Estimated by a model fitted to DFT

We ran surrogate r²SCAN+rVV10 on delafossite PtCoO2(0001) deposited on cubic HfRu(111) and found that its interfacial work of separation is 5.63 J/m^2.
When rock salt-type KCl(110) covered by Ru(0001) is calculated with surrogate r²SCAN+rVV10 (remark: this method failed a lab check: a work of adhesion's change between two substrates), the interfacial work of separation is 0.58 J/m^2.
When Fd-3m HfMo2(110) on F-43m InSb(110) is calculated with surrogate r²SCAN+rVV10 (remark: this method failed a lab check: work of separation), the interfacial work of separation is 2.62 J/m^2.
When tetragonal Sn(110) deposited on L10 NbIr(100) is calculated with surrogate r²SCAN+rVV10, the interfacial work of separation is 3.43 J/m^2.
We ran surrogate r²SCAN+rVV10 on β-YSF(0001) deposited on rhombohedral TlErS2(0001) and found that its interfacial work of separation is 0.42 J/m^2.
When rock-salt InTe(100) deposited on tetragonal Ba2PbO4(001) is calculated with surrogate r²SCAN+rVV10 (remark: this method failed a lab check: work of separation), the interfacial work of separation is 1.12 J/m^2.
When tetragonal MoO2(101) deposited on orthorhombic TiGe2(010) is calculated with surrogate r²SCAN+rVV10, the interfacial work of separation is 2.01 J/m^2.
When cubic NaBr(100) deposited on tetragonal BaTiO3(100) is calculated with surrogate r²SCAN+rVV10, the interfacial work of separation is 1.06 J/m^2.
When fcc Ag(111) deposited on orthorhombic Hf3AlN(001) is calculated with surrogate r²SCAN+rVV10, the interfacial work of separation is 2.5 J/m^2.
When Pm-3m TiIr3(111) on R-3m PtTe(0001) is calculated with surrogate r²SCAN+rVV10, the interfacial work of separation is 2.05 J/m^2.
When tetragonal CuAl2(110) deposited on zinc-blende ZnTe(111)B is calculated with surrogate r²SCAN+rVV10 (remark: this method failed a lab check: work of separation), the interfacial work of separation is 0.9 J/m^2.
When orthorhombic SrGa2Te4(110) deposited on orthorhombic Pb3O4(110) is calculated with surrogate r²SCAN+rVV10, the interfacial work of separation is 0.59 J/m^2.
When tetragonal Ti5Te4(100) deposited on tetragonal Bi2O2Se(112) is calculated with surrogate r²SCAN+rVV10 (remark: this method failed a lab check: work of separation), the interfacial work of separation is 0.37 J/m^2.
When monoclinic NbTe2(20-1) deposited on hexagonal Co(0001) is calculated with surrogate r²SCAN+rVV10, the interfacial work of separation is 1.37 J/m^2.
We ran surrogate r²SCAN+rVV10 on Cmcm Nb2B3(010) on P-3m1 SnS2(0001) (remark: this method failed a lab check: work of separation) and found that its interfacial work of separation is 2.95 J/m^2.
We ran surrogate r²SCAN+rVV10 on P63/mmc Zr(0001) on R-3m SrCN2(11-20) (remark: this method failed a lab check: work of separation) and found that its interfacial work of separation is 1.52 J/m^2.